Output of a DFT surrogate for known or invented materials (not simulated directly).

HfSi in I4_1/amd, tetragonal was studied in ML-r²SCAN, where its room-temperature resistivity equals 23 μΩ·cm.
Within ML-r2SCAN+D4, the (010) surface plane of BiInSe3 in Cm, monoclinic is found to have an ionization potential of 5.6 eV.